These calculated values have been blurred a little, so none is exact

At the approximate HSE06 level, C on O's site next to In on Hf's site in monoclinic HfO2 (P21/c) (remark: the host may rearrange around C_O–In_Hf(+2)) shows a (2+/0) defect level below the bottom of the conduction band of 2.56 eV.
According to approximate HSE06, B on Mg's site next to Ti on Mg's site in MgO (Fm-3m) (remark: B_Mg–Ti_Mg can rearrange into a lower defect) has a (3+/2+) defect level below the bottom of the conduction band of 3.87 eV.
According to approximate HSE06, As on In's site in zinc-blende InP (F-43m) has a (2+/+) defect level below the bottom of the conduction band of 0.34 eV.
According to approximate HSE06, the C-C pair (C_N–C_N) in wurtzite gallium nitride (No. 186) has a (−/2−) defect level below the bottom of the conduction band of 1.08 eV.
According to approximate HSE06, O on N's site next to interstitial O in β-Si3N4 (P63/m) has a (0/−) defect level below the bottom of the conduction band of 4.11 eV.
According to approximate HSE06, the F-H pair (F_O–H_i) in α-tin monoxide has a (2+/0) defect level below the bottom of the conduction band of 0.72 eV.
At the approximate HSE06 level, the Ag-Na pair (Ag_Cd–Na_Cd) in zinc-blende cadmium telluride shows a (0/2−) defect level below the bottom of the conduction band of 1.15 eV.
At the approximate HSE06 level, the Mg-Y pair (Mg_Ti–Y_Ti) in anatase titanium dioxide (remark: the host may rearrange around Mg_Ti–Y_Ti(+1); a lower state of Mg_Ti–Y_Ti(+1) may be missing; the host may rearrange around Mg_Ti–Y_Ti(0)) shows a (+/0) defect level below the bottom of the conduction band of 2.76 eV.